Surrogate-model predictions

Task: estimate the ML-estimated r2SCAN+rVV10 result for a bct indium(001)/rhombohedral Bi4Se3(0001) stack.
Answer: interface separation energy 0.5 J/m2

Task: estimate the ML-estimated r2SCAN+rVV10 result for P-4m2 Ga2AsP(001) [zincblende (100)] on Ibam SiS2(110).
Answer: interface separation energy 0.2 J/m2

Q: What does ML-estimated r2SCAN+rVV10 give for a trigonal lanthanum oxide (01-11)/tetragonal terbium phosphate (100) stack?
A: The interface separation energy is 1.1 J/m2.

Q: What does ML-estimated r2SCAN+rVV10 give for a cubic perovskite potassium tantalate (100)/tetragonal AgIn5Se8(001) stack?
A: The interface separation energy is 0.4 J/m2.

Q: What does ML-estimated r2SCAN+rVV10 give for P63/mmc Ta3AlC2(0001) on P63/mmc Tm(0001)?
A: The interface separation energy is 3.8 J/m2.

Q: What does ML-estimated r2SCAN+rVV10 give for P21/m ZrTe3(001) on P3121 GeO2(10-11) (remark: this method failed a lab check: work of separation)?
A: The interface separation energy is 0.4 J/m2.

Q: What does ML-estimated r2SCAN+rVV10 give for a rhombohedral LiPb(11-20)/orthorhombic iron diselenide (010) stack (remark: this method failed a lab check: work of separation)?
A: The interface separation energy is 1 J/m2.

Q: What does ML-estimated r2SCAN+rVV10 give for an orthorhombic hafnium monosilicide (001)/tetragonal diiron boride (001) stack?
A: The interface separation energy is 3.8 J/m2.

Q: What does ML-estimated r2SCAN+rVV10 give for an orthorhombic perovskite SrNbO3(100)/hexagonal niobium nitride (10-11) stack?
A: The interface separation energy is 3 J/m2.

Task: estimate the ML-estimated r2SCAN+rVV10 result for a cubic copper niobium sulfide (110)/cubic ErAuSn(110) stack.
Answer: interface separation energy 1.4 J/m2

Task: estimate the ML-estimated r2SCAN+rVV10 result for zirconium carbide (001) covered by copper(001) (remark: this method has passed no lab check, and failed one on pairs that react).
Answer: work of interfacial separation per unit area 2.5 J/m2

Task: estimate the ML-estimated r2SCAN+rVV10 result for a NiAs-type rhodium monotelluride (10-10)/rhombohedral bismuth(01-12) stack.
Answer: interface separation energy 0.4 J/m2

Task: estimate the ML-estimated r2SCAN+rVV10 result for a rhombohedral RbLaS2(0001)/cubic rubidium iodide (110) stack.
Answer: interface separation energy 0.3 J/m2

Q: What does ML-estimated r2SCAN+rVV10 give for a tetragonal silver indium sulfide (101)/hexagonal InGaO3(0001) stack?
A: The interface separation energy is 0.9 J/m2.

Task: estimate the ML-estimated r2SCAN+rVV10 result for a cubic scandium monosulfide (100)/tetragonal Ba2ZrO4(001) stack (remark: this method failed a lab check: work of separation).
Answer: interface separation energy 0.6 J/m2

Task: estimate the ML-estimated r2SCAN+rVV10 result for a trigonal IrGe4(10-10)/orthorhombic zinc silicon nitride (100) stack (remark: this method failed a lab check: work of separation).
Answer: interface separation energy 1.8 J/m2